Ru3Lu2O9 in P-1, #2 was studied in ML-r2SCAN+U+rVV10, where its modulus of elasticity in shear equals 83 GPa.